# Values estimated by a neural network for materials that may not exist (not calculations)

We ran ML-r2SCAN+rVV10 on KBiS2 (R-3m) and found that its heat of formation is -0.94 eV per atom.
We ran ML-r2SCAN+rVV10 with HSE06 band edges on Ca(111)/SnO2(101) (rutile structure) and found that its φ_Bn is -0.48 eV.